Crystal	Space group	Case	Functional	Energy cost of swapping two nearby atoms [eV]
Au₆Sn₅	P2₁/m	Au_Sn–Sn_Au double antisite, charge: 0	ML-DFT-r2SCAN	0.44
Ni₆SnTe₂	I-4m2	Te_Sn–Sn_Te double antisite, charge: 0	ML-DFT-r2SCAN	0.77